# A fitted model's guesses (not first-principles results)

| formula | symmetry | functional | predicted least direct gap [eV] |
|---|---|---|---|
| Cu2SiS2Se | #36 | ML-hybrid DFT (HSE06) | 2.25 |
| BaTi6Se13 | P-1 | ML-GW (G0W0 from r2SCAN) | 0.90 |
| SrSn2O4 | Pmm2 | ML-hybrid DFT (HSE06) | 2.72 |
| SrY2ThTe6 | #12 | ML-hybrid DFT (HSE06) | 2.15 |